Within ML-DFT-r2SCAN, V₃CrAl₂C₂ (P3m1) is found to have a plasma energy of 2.76 eV.